Calculated results with some random noise added

Within approximate HSE06, the titanium-magnesium pair (Ti_{Hf}–Mg_{Hf}) in m-HfO2 is found to have a pair binding energy ((Mg_{Hf}-Ti_{Hf})⁻² from Mg_{Hf}⁻² + Ti_{Hf}⁰, > 0 is attractive) of 0.18 eV.